Formula; Space group; Theory; Linear spin-splitting coefficient of the conduction band [eV Å]
Sb2S3; Pnma; ML-r2SCAN + spin-orbit coupling; 0.0000
Rb5CsBr6; C2/m; ML-r2SCAN + spin-orbit coupling; 0.0000
Fr2LiH3; Cmcm, #63; ML-r2SCAN + spin-orbit coupling; 0.0000
Cr2Bi2O9; Pm-3m, #221; ML-r2SCAN + spin-orbit coupling; 0.0000
Li3MoO3(OH); P21/m, #11; ML-r2SCAN + spin-orbit coupling; 0.0000
Cs2CdZnP2; Ibam, #72; ML-r2SCAN + spin-orbit coupling; 0.0000
Te11Mo2As3Ir3W2; P-1; ML-r2SCAN + spin-orbit coupling; 0.0909
K2NaAsI6; I4/m, #87; ML-r2SCAN + spin-orbit coupling; 0.0000
K2U3V2O15; I41/amd, #141; ML-r2SCAN + spin-orbit coupling; 0.0000
Ca2YSbO6; R-3, #148; ML-r2SCAN + spin-orbit coupling; 0.0000
Li(H2S)(SH); Pbca, #61; ML-r2SCAN + spin-orbit coupling; 0.0000
CoCu2CO3F5; P-1, #2; ML-r2SCAN + spin-orbit coupling; 0.0000
PtTe(NH3)4Br6; Cmce, #64; ML-r2SCAN + spin-orbit coupling; 0.0000
PbInSbO6; P-31c, #163; ML-r2SCAN + spin-orbit coupling; 0.0000
RbLi2BiCl6; R-3, #148; ML-r2SCAN + spin-orbit coupling; 0.0000
C13H10V2O8; P-1, #2; ML-r2SCAN + spin-orbit coupling; 0.0000
Ba2SiGeSe2O12; P21/m; ML-r2SCAN + spin-orbit coupling; 0.0000
Mg3IrO6; R3, #146; ML-r2SCAN + spin-orbit coupling; 0.1874
Tl3La2YS6; C2/m, #12; ML-r2SCAN + spin-orbit coupling; 0.0000
Ag(O2H6N2Se)(ON); P-1, #2; ML-r2SCAN + spin-orbit coupling; 0.0000
Rb2Tl2MnO6; C2/m, #12; ML-r2SCAN + spin-orbit coupling; 0.0000
BaNi2SnSe2S2; C2, #5; ML-r2SCAN + spin-orbit coupling; 0.1686
BaIn2Ga2PbSe4S4; Cccm; ML-r2SCAN + spin-orbit coupling; 0.0000
Cs3CeF7; Cm, #8; ML-r2SCAN + spin-orbit coupling; 0.0507
Zr(NH3)Br4; P-1; ML-r2SCAN + spin-orbit coupling; 0.0000
C16H12Br6O2; P21/c, #14; ML-r2SCAN + spin-orbit coupling; 0.0000
CsRbCaGe2S4; P-1, #2; ML-r2SCAN + spin-orbit coupling; 0.0000
C26H38N6Sn2; P-1, #2; ML-r2SCAN + spin-orbit coupling; 0.0000
CsRbTcF6; P-31c; ML-r2SCAN + spin-orbit coupling; 0.0000
CsTl2MgF5; Immm, #71; ML-r2SCAN + spin-orbit coupling; 0.0000
KSrNbO4; Pnma, #62; ML-r2SCAN + spin-orbit coupling; 0.0000
Pb4CdF10; R-3m, #166; ML-r2SCAN + spin-orbit coupling; 0.0000